{"formula": "potassium silver fluoride KAgF₂", "sg": "R-3m, rhombohedral", "xc": "ML-r2SCAN+rVV10", "formation energy [eV per atom]": -2.06}
{"formula": "Zr₀.₇₁P₀.₂₉ glass", "xc": "ML-DFT (r2SCAN)", "remark": "a learned potential made the glass", "density [g/cm³]": 6.11}
{"formula": "a-SiO₂/a-HfO₂ heterostructure with a ternary oxide interlayer of 75 cation% Ca and 25 cation% La", "xc": "ML-DFT (r2SCAN)", "remark": "a learned potential made the glass; this method failed a lab check; the HfO2 is largely crystalline", "threshold shift [V]": -0.832}
{"formula": "amorphous silicon lanthanum oxynitride (La/(Si+La) = 0.34, N/(N+O) = 0.69)", "xc": "ML-r2SCAN with HSE06's shift", "remark": "a learned potential made the glass; this method failed a lab check", "predicted Tauc gap [eV]": 3.97}
{"formula": "barium copper rhodium oxide Ba₃CuRhO₆", "sg": "C2/c, monoclinic", "xc": "ML-DFT (r2SCAN)", "remark": "without LO-TO splitting", "highest zone-center phonon frequency [cm⁻¹]": 578}
{"formula": "ordered Mg₀.₂Zn₀.₈S (210) surface", "sg": "I-4, tetragonal", "xc": "ML-DFT (r2SCAN)", "ionization potential [eV]": 6.41}
{"formula": "HfRh₃/SiGe(110) metal-semiconductor junction", "xc": "ML-r2SCAN with HSE06 band edges", "remark": "this method failed a lab check", "electron barrier [eV]": 0.74}
{"formula": "Ra2HfO4", "sg": "P21/c", "xc": "ML-hybrid DFT (HSE06)", "shear modulus [GPa]": 26.7}
{"formula": "amorphous As55Al45 oxide", "xc": "ML-DFT (r2SCAN)", "remark": "a learned potential made the glass", "predicted gap with tail states [eV]": 3.57}
{"formula": "junction between In₀.₁₂₅Al₀.₅₆₂₅Ga₀.₃₁₂₅N and Al₀.₅Ga₀.₅N, (0001) orientation, at the in-plane lattice constant of ZnO", "xc": "ML-HSE06 with spin–orbit coupling", "remark": "this method failed a lab check", "electron barrier from the first layer into the second [eV]": 0.28}
{"formula": "SrZr15O31", "sg": "P1", "case": "(11-3) surface", "xc": "ML-DFT (r2SCAN)", "surface energy [J/m²]": 1.11}
{"formula": "rock-salt HoS(100)/cubic CdF₂(111)", "xc": "ML-r2SCAN+rVV10 with HSE06 band edges", "remark": "this method failed a lab check; 4f levels left out", "electron barrier [eV]": -0.02}
{"formula": "TiFeRuSn intermetallic", "sg": "F-43m, cubic", "case": "V(Fe)", "xc": "ML-r2SCAN with HSE06 band edges", "remark": "further charges may be stable", "transition level above valence band (+1/0) [eV]": 0.27}
{"formula": "amorphous 63.8SiO2-22.7B2O3-13.5ZrO2 (mol%)", "xc": "ML-r2SCAN with HSE06's shift", "remark": "a learned potential made the glass; this method failed a lab check", "predicted Tauc gap [eV]": 6.23}
{"formula": "Pt(001) on ScN(001) (rock salt structure)", "xc": "ML-r2SCAN+rVV10", "remark": "this method failed a lab check", "work of separation [J/m²]": 2.39}
{"formula": "bismuth gallium tin telluride Bi₂GaSnTe₆", "sg": "P3m1, trigonal", "xc": "ML-r2SCAN+rVV10", "bulk modulus [GPa]": 28.4}
{"formula": "Bi₄Cs₂Rb₆Se₇Te₃ (112) surface", "sg": "Pnma, orthorhombic", "xc": "ML-DFT (r2SCAN)", "ionization potential [eV]": 3.88}
{"formula": "sodium potassium cadmium phosphide NaKCd₂P₂", "sg": "P-3m1, trigonal", "xc": "ML-r2SCAN+rVV10", "mean electron effective mass [electron masses]": 0.095}
{"formula": "calcium scandium copper oxide CaSc₂Cu₃O₆", "sg": "C2/m, monoclinic", "xc": "ML-r2SCAN+U", "bulk modulus [GPa]": 132}
{"formula": "Be₃O₂Te (010) surface", "sg": "Cc, monoclinic", "xc": "ML-DFT (r2SCAN)", "ionization potential [eV]": 5.58}
{"formula": "perovskite NdScO₃(100)/orthorhombic Bi₂GeO₅(100) stack", "xc": "ML-r2SCAN+rVV10 with HSE06 band edges", "remark": "4f levels left out", "valence offset (film less substrate) [eV]": -0.07}
{"formula": "GaTi2SiN5", "sg": "P-1", "xc": "ML-DFT (r2SCAN)", "formation energy [eV per atom]": -1.25}
{"formula": "MoSi2-type OsAl₂(001)/rhombohedral KHoS₂(0001) stack", "xc": "ML-r2SCAN+rVV10 with HSE06 band edges", "remark": "4f levels left out", "valence offset (film less substrate) [eV]": -0.45}
{"formula": "Sr2Co4Fe3Sn", "sg": "P-4m2", "xc": "ML-DFT (r2SCAN)", "formation energy [eV per atom]": 0.11}
{"formula": "body-centered tetragonal In(101)/hexagonal MoTe₂(0001)", "xc": "ML-r2SCAN+rVV10 with HSE06 band edges", "remark": "this method failed a lab check", "electron barrier [eV]": 0.31}
{"formula": "cubic LaRu₂(111)/hexagonal Li₃As(10-10)", "xc": "ML-r2SCAN+rVV10 with HSE06 band edges", "remark": "this method failed a lab check", "electron barrier [eV]": -0.14}
{"formula": "junction between GaAs₀.₉₃₇₅P₀.₀₆₂₅ and In₀.₅Al₀.₁₂₅Ga₀.₃₇₅P, (001) orientation, at the in-plane lattice constant of AlP", "xc": "ML-HSE06 with spin–orbit coupling", "remark": "this method failed a lab check", "electron barrier from the first layer into the second [eV]": -0.08}
{"formula": "CuInTeS", "sg": "Cc", "case": "interstitial H", "xc": "ML-hybrid DFT (HSE06)", "remark": "further charges may be stable", "transition level above valence band (+1/0) [eV]": 0.94}
{"formula": "Ti₅Nb₁₀In₂Co₄ intermetallic", "sg": "P3, trigonal", "case": "(0001) surface", "xc": "ML-DFT (r2SCAN)", "surface energy [J/m²]": 2.05}
{"formula": "cesium manganese fluoride Cs₂MnF₄", "sg": "I4/mmm, tetragonal", "case": "(112) surface, from the bulk band edges", "xc": "ML-r2SCAN+U", "ionization potential [eV]": 4.32}
{"formula": "CaO₅Si₂", "sg": "P-1, triclinic", "case": "Li(Ca)", "xc": "ML-hybrid DFT (HSE06)", "remark": "further charges may be stable", "transition level above valence band (0/-1) [eV]": 0.79}
{"formula": "junction between La₀.₅Bi₀.₅InO₃ and LaIn₀.₅Lu₀.₅O₃, (001) orientation, at the in-plane lattice constant of La₀.₅Bi₀.₅InO₃", "xc": "an ML model of a dielectric-dependent hybrid with spin–orbit coupling", "remark": "this method failed a lab check", "hole barrier from the first layer into the second [eV]": 0.33}